SiC (silicon carbide) [#186], vacancy on the C sublattice (VC), defect formation energy minimized over growth conditions by ML-r²SCAN with HSE06 band edges (remark: further charges may be stable) => defect formation energy at mid-gap 3.77 eV
ordered NaTa0.5Nb0.5O2 [#51], vacancy on the Na sublattice (VNa) by an ML model of the study of a defect (r²SCAN+rVV10, against HSE06's band edges) (remark: further charges may be stable) => E_form (mid-gap Fermi level, growth conditions favoring the defect) -0.54 eV